Ti5Ge3 on top of 6H-SiC(000-1) was studied in ML-r²SCAN with HSE06 band edges (remark: this method failed a lab check), where its n-SBH equals 1.0 eV. YIn3 on top of 4H-SiC(000-1) was studied in ML-r²SCAN with HSE06 band edges (remark: this method failed a lab check), where its n-SBH equals 2.3 eV. Within ML-r²SCAN with HSE06 band edges, LaIr5 on top of diamond(001) (remark: this method failed a lab check) is found to have an n-SBH of 4.1 eV. Ni3Sn4 on top of silicon(110) was studied in ML-r²SCAN with HSE06 band edges (remark: this method failed a lab check), where its n-SBH equals 0.6 eV.